Surrogate-model predictions

Crystal	Theory	Remark	Work of separation [J/m^2]
Fm-3m titanium nitride (100) on a Cmme Pb2OClF(010) substrate	ML-estimated r2SCAN+rVV10	this method failed a lab check: work of separation	0.52
Pm-3n V3Sb(100) on a Pnma distrontium silicide (100) substrate	ML-estimated r2SCAN+rVV10	this method failed a lab check: work of separation	1.64
Pm-3n V3Sn(111) on a P63/mmc Ti2AlN(0001) substrate	ML-estimated r2SCAN+rVV10	-	4.2
Pnma Ir2Si(100) on a P63/mmc nickel arsenide (10-10) substrate	ML-estimated r2SCAN+rVV10	-	3.14
I41md tantalum phosphide (103) on a P21/m PbTi3O7(001) substrate	ML-estimated r2SCAN+rVV10	this method failed a lab check: work of separation	1.06
I4/mmm La2BiO2(103) on a P6222 niobium disilicide (0001) substrate	ML-estimated r2SCAN+rVV10	-	1.71
Pnma ZrGe(110) on Cmc21 Bi2SiO5(100)	ML-estimated r2SCAN+rVV10	this method failed a lab check: work of separation	2.3
Fd-3m LuIr2(100) on a R-3m KPrO2(10-14) substrate	ML-estimated r2SCAN+rVV10	this method failed a lab check: work of separation	1.35
Pa-3 magnesium ditelluride (100) on a C2/c lanthanum niobate (110) substrate	ML-estimated r2SCAN+rVV10	-	0.44
Al(001) on V-ended V2AlC(0001) (211 MAX structure)	ML-estimated r2SCAN+rVV10	this method has passed no lab check, and failed one on pairs that react	4.26
Im-3m sodium(111) on a P63/mmc AuSn(0001) substrate	ML-estimated r2SCAN+rVV10	-	1.81
zirconium carbide (001) (rock salt structure) with a lanthanum(001) overlayer	ML-estimated r2SCAN+rVV10	this method has passed no lab check, and failed one on pairs that react	1.98
P4/nmm CaHI(001) on I-42d CuInSe2(101)	ML-estimated r2SCAN+rVV10	-	0.17
R-3m PdCoO2(01-12) on an I4/mmm Sr4P2O(110) substrate	ML-estimated r2SCAN+rVV10	this method failed a lab check: work of separation	1.06
Pm-3m cobalt aluminide (110) on an I4/mmm diplatinum silicide (112) substrate	ML-estimated r2SCAN+rVV10	-	4.22
P63/m Ba4Ta2O9(0001) on a 6H silicon carbide (0001)B substrate	ML-estimated r2SCAN+rVV10	-	1.95
Pmmn Ag3Sn(100) on a P63/mmc sodium arsenide (10-10) substrate	ML-estimated r2SCAN+rVV10	this method failed a lab check: work of separation	0.68
Rh(111) on Mo2N(001) (anti-anatase structure)	ML-estimated r2SCAN+rVV10	this method has passed no lab check, and failed one on pairs that react	4.15
dimolybdenum carbide (101) (ζ-Fe2N structure) with a rhenium(0001) overlayer	ML-estimated r2SCAN+rVV10	this method has passed no lab check, and failed one on pairs that react	4.54
I4/mcm cobalt distannide (110) on a Fm-3m holmium monosulfide (100) substrate	ML-estimated r2SCAN+rVV10	-	1.37
R-3m LiRhO2(10-14) on Ima2 Ba2In2O5(100)	ML-estimated r2SCAN+rVV10	-	1.8
Fm-3m LaS(100) on Fm-3m GdSb(100)	ML-estimated r2SCAN+rVV10	-	1.28
Fm-3m tantalum carbide (100) on an I4/mmm zirconium dihydride (112) substrate	ML-estimated r2SCAN+rVV10	-	2.15
Im-3m tungsten(110) on a Fm-3m lanthanum bismuthide (100) substrate	ML-estimated r2SCAN+rVV10	-	2.23
P63/mcm Sc5Ge3(0001) on a Fm-3m PtSn2(111) substrate	ML-estimated r2SCAN+rVV10	-	2.43
P-31c Ti6O(0001) on Pm-3m MgPd(111)	ML-estimated r2SCAN+rVV10	-	3.6
Fd-3m PrMg2(110) on F-43m TmNiSb(110)	ML-estimated r2SCAN+rVV10	this method failed a lab check: work of separation	2.14
P4/mbm yttrium tetraboride (001) on a P4/nmm HfSiS(001) substrate	ML-estimated r2SCAN+rVV10	-	1.51
Fm-3m copper(110) on a Fm-3m sodium chloride (100) substrate	ML-estimated r2SCAN+rVV10	this method failed a lab check: work of separation	0.46
Si-ended titanium silicon carbide (0001) (312 MAX structure) with an aluminum(001) overlayer	ML-estimated r2SCAN+rVV10	this method has passed no lab check, and failed one on pairs that react	2.26
P-3m1 silver subfluoride (01-11) on a Fm-3m aluminum(111) substrate	ML-estimated r2SCAN+rVV10	-	2
Pnma barium cerate (010) on a P42/mnm magnesium fluoride (110) substrate	ML-estimated r2SCAN+rVV10	-	1.06